Estimates, from a fitted model

# ML-estimated band gap [eV]; ML-estimated formation enthalpy [eV/atom]; ML-estimated melting point [K]
Cl0.02F1.98 5.28, -0.25, 97.6
KSn1.4In0.6 0.46, -0.28, 737
Bi1.92Ho0.08Te3 0.21, -0.21, 896
Zn0.99Y0.01O 3.28, -1.83, 2136
Cs2SnI5.8Br0.2 1.29, -1.08, 722
Sm4Sn(BiS5)2 1.46, -1.52, 1495
Zn0.4Mn0.6GeO2 2.49, -1.66, 1214
Cs2Cd0.53Hg5.47S7 1.70, -0.56, 975
Na2HgSiTe4 1.18, -0.53, 884
Na3AgSiSe4 (P21/c) 2.47, -0.93, 968
K6BaSr3Ge4S15 3.52, -1.46, 1224
SrMnTi2O6 2.13, -3.14, 1846
Ti2Ta2MgO10 3.55, -3.19, 1869
Sr2HgO2I2 3.01, -2.02, 1134
Pr3MoO6Cl3 (P63/m) 3.04, -3.04, 1613
Zr3SiO8 5.69, -3.63, 2207